Estimated by a model fitted to DFT

At the ML-estimated r2SCAN+rVV10 level, a P4/mmm TiAlN2 (110) [rock salt (100)]/Fd-3m Si (110) stack (remark: this method failed a lab check: work of separation) shows a separation work of 1.46 J/m^2.
At the ML-estimated r2SCAN+rVV10 level, R-3m Ba3Nb2O8(0001) on P-3m1 Ba3MgNb2O9(0001) shows a separation work of 1.48 J/m^2.
At the ML-estimated r2SCAN+rVV10 level, a R-3m Ti5Al2C3 (0001)/R-3m Bi (0001) stack shows a separation work of 1.85 J/m^2.
According to ML-estimated r2SCAN+rVV10, Fm-3m DyH2(111) on Pnnm Bi2O2S(110) (remark: this method failed a lab check: work of separation) has a separation work of 1.63 J/m^2.
According to ML-estimated r2SCAN+rVV10, a C2/m Nb2Se (001)/P-3m1 Sc2C (0001) stack has a separation work of 2.19 J/m^2.
At the ML-estimated r2SCAN+rVV10 level, an I41md TaAs (001)/R-3m B13C2 (01-12) stack shows a separation work of 5.05 J/m^2.
At the ML-estimated r2SCAN+rVV10 level, a Cmcm ZrSi2 (010)/P42/nmc HfO2 (100) stack (remark: this method failed a lab check: work of separation) shows a separation work of 1.83 J/m^2.
According to ML-estimated r2SCAN+rVV10, a C2/m NbSb2 (10-1)/P63/mmc MoSe2 (0001) stack (remark: this method failed a lab check: work of separation) has a separation work of 0.32 J/m^2.
At the ML-estimated r2SCAN+rVV10 level, P-62m Pt2Ge(10-10) on F-43m InP(110) (remark: this method failed a lab check: work of separation) shows a separation work of 1.86 J/m^2.
At the ML-estimated r2SCAN+rVV10 level, a Pm-3n Nb3Au (110)/P4/nmm BiOF (001) stack (remark: this method failed a lab check: work of separation) shows a separation work of 2.01 J/m^2.
At the ML-estimated r2SCAN+rVV10 level, a P-3c1 Mg4Nb2O9 (0001)/Fm-3m Mg2Si (111) stack shows a separation work of 1.13 J/m^2.
According to ML-estimated r2SCAN+rVV10, a Pm-3m LuPd (100)/Pm-3m ZrRh3 (110) stack has a separation work of 4.72 J/m^2.